Machine-learning estimates, not calculations

4H-SiC, Fe_C-Mg_Si pair
functional: ML-predicted hybrid DFT (HSE06)
binding energy Eb for Fe_C²⁺ + Mg_Si⁰ ⇌ (Fe_C-Mg_Si)²⁺ (> 0 is attractive): 2.46 eV

HfO2 (space group #29), vacancy-mediated Ba diffusion on the Hf sublattice, polar orthorhombic, -6 charge state
functional: ML-predicted DFT (r2SCAN)
migration barrier: 3 eV